Properties predicted by machine learning for real and hypothetical materials (not calculations)

Calculations on amorphous As46In11Te38S5 with ML-r2SCAN+rVV10 (remark: a learned potential made the glass) yield a Young's modulus (Y) of 23.7 GPa.
With ML-r2SCAN+rVV10, we obtain for amorphous S-Al-As (40 at.% Al and 19 at.% As, balance S) (remark: a learned potential made the glass) a Young's modulus (Y) of 49.9 GPa.
Calculations on amorphous silicon strontium sodium oxide (Si0.51Sr0.3Na0.19O1.415) with ML-r2SCAN+rVV10 (remark: a learned potential made the glass) yield a Young's modulus (Y) of 59 GPa.
With ML-r2SCAN+rVV10, we obtain for amorphous Zr60La25Cu15 oxide (remark: a learned potential made the glass) a Young's modulus (Y) of 113 GPa.
With ML-r2SCAN+rVV10, we obtain for amorphous Bi96Ta4 oxynitride with 40% N (remark: a learned potential made the glass) a Young's modulus (Y) of 45.6 GPa.
With ML-r2SCAN+rVV10, we obtain for amorphous Sb30Ge20S32Te18 (remark: a learned potential made the glass) a Young's modulus (Y) of 24.4 GPa.
With ML-DFT (r2SCAN), we obtain for amorphous K58B32Al10 (remark: a learned potential made the glass; the modulus is about 15% above a fully relaxed glass's) a Young's modulus (Y) of 17.3 GPa.
Calculations on amorphous H-C-Si-O (35 at.% C, 8 at.% Si and 7 at.% O, balance H, 1.526 g/cc) with ML-r2SCAN+rVV10 (remark: a learned potential made the glass) yield a Young's modulus (Y) of 38.3 GPa.
Calculations on amorphous Si24.5Y14.4O42.2N18.9 with ML-r2SCAN+rVV10 (remark: a learned potential made the glass) yield a Young's modulus (Y) of 117 GPa.
With ML-r2SCAN+rVV10, we obtain for amorphous aluminum zirconium strontium oxide (Al0.52Zr0.35Sr0.13O1.61) (remark: a learned potential made the glass) a Young's modulus (Y) of 120 GPa.
With ML-DFT (r2SCAN), we obtain for amorphous Fe8HfP (remark: a learned potential made the glass; the modulus is about 15% above a fully relaxed glass's) a Young's modulus (Y) of 139 GPa.
Calculations on amorphous tin aluminum gallium oxide (Sn0.41Al0.31Ga0.28O1.705) with ML-r2SCAN+rVV10 (remark: a learned potential made the glass) yield a Young's modulus (Y) of 139 GPa.
Calculations on amorphous Se-Te-Ge (27 at.% Te and 17 at.% Ge, balance Se) with ML-r2SCAN+rVV10 (remark: a learned potential made the glass) yield a Young's modulus (Y) of 15.3 GPa.
Calculations on amorphous silicon tantalum niobium oxide (Si0.53Ta0.26Nb0.21O2.235) with ML-r2SCAN+rVV10 (remark: a learned potential made the glass) yield a Young's modulus (Y) of 66 GPa.
Calculations on amorphous indium titanium zirconium oxide (In0.6Ti0.26Zr0.14O1.7) with ML-r2SCAN+rVV10 (remark: a learned potential made the glass) yield a Young's modulus (Y) of 114 GPa.
With ML-r2SCAN+rVV10, we obtain for amorphous Si45Ba30Sr25 oxynitride with 48% N (remark: a learned potential made the glass) a Young's modulus (Y) of 68 GPa.
With ML-r2SCAN+rVV10, we obtain for amorphous Al80Hf20 oxynitride with 38% N (remark: a learned potential made the glass) a Young's modulus (Y) of 179 GPa.
Calculations on amorphous Sn55N29Ga16 with ML-DFT (r2SCAN) (remark: a learned potential made the glass; the modulus is about 15% above a fully relaxed glass's) yield a Young's modulus (Y) of 61 GPa.
Calculations on amorphous Ni73Hf21Al6 with ML-DFT (r2SCAN) (remark: a learned potential made the glass; the modulus is about 15% above a fully relaxed glass's) yield a Young's modulus (Y) of 122 GPa.
With ML-r2SCAN+rVV10, we obtain for amorphous Se-Ag-S (16 at.% Ag and 10 at.% S, balance Se) (remark: a learned potential made the glass) a Young's modulus (Y) of 20.4 GPa.
With ML-r2SCAN+rVV10, we obtain for amorphous Se-C (17 at.% C, balance Se) (remark: a learned potential made the glass) a Young's modulus (Y) of 12.7 GPa.
With ML-r2SCAN+rVV10, we obtain for amorphous Ga20Se60S20 (remark: a learned potential made the glass) a Young's modulus (Y) of 18.6 GPa.
With ML-DFT (r2SCAN), we obtain for amorphous Fe-Co-Zr-B (22 at.% Co, 18 at.% Zr and 7 at.% B, balance Fe) (remark: a learned potential made the glass; the modulus is about 15% above a fully relaxed glass's) a Young's modulus (Y) of 128 GPa.
Calculations on amorphous Nb-B (27 at.% B, balance Nb, 2.583 g/cc) with ML-r2SCAN+rVV10 (remark: a learned potential made the glass) yield a Young's modulus (Y) of 203 GPa.
With ML-r2SCAN+rVV10, we obtain for amorphous Si62Y21Ti17 oxynitride with 58% N (remark: a learned potential made the glass) a Young's modulus (Y) of 150 GPa.
With ML-r2SCAN+rVV10, we obtain for amorphous Si33.1B6.8O27.7N32.5 (remark: a learned potential made the glass) a Young's modulus (Y) of 155 GPa.
Calculations on amorphous Co-Ti-Ni (28 at.% Ti and 19 at.% Ni, balance Co) with ML-DFT (r2SCAN) (remark: a learned potential made the glass; the modulus is about 15% above a fully relaxed glass's) yield a Young's modulus (Y) of 142 GPa.
Calculations on amorphous S-Te-Sb (33 at.% Te and 19 at.% Sb, balance S) with ML-r2SCAN+rVV10 (remark: a learned potential made the glass) yield a Young's modulus (Y) of 19.1 GPa.
Calculations on amorphous Si18.3B14.6Sr8.7O40.9N17.5 with ML-r2SCAN+rVV10 (remark: a learned potential made the glass) yield a Young's modulus (Y) of 72 GPa.
With ML-r2SCAN+rVV10, we obtain for amorphous Hf19.6Zr10Al7.4O48.5N14.5 (remark: a learned potential made the glass) a Young's modulus (Y) of 156 GPa.
Calculations on amorphous aluminum silicon yttrium lanthanum oxide (Al0.54Si0.26Y0.16La0.04O1.63) with ML-r2SCAN+rVV10 (remark: a learned potential made the glass) yield a Young's modulus (Y) of 109 GPa.
With ML-r2SCAN+rVV10, we obtain for amorphous H32C37Si14N17 at 2.404 g/cm³ (remark: a learned potential made the glass) a Young's modulus (Y) of 185 GPa.